Within ML-r2SCAN with HSE06 band edges, O vacancy in Y3AsO7 (P-1) (in the growth that favours it most) (remark: further charges may be stable) is found to have a formation energy with Fermi level in mid gap of 1.4 eV.
C substituting for P in P2O5 (Pnma, orthorhombic) was studied in an ML model of the study of a defect (r2SCAN+rVV10, against HSE06's band edges) (remark: further charges may be stable), where its defect's formation energy in mid-gap, under the growth that favours it equals 1.7 eV.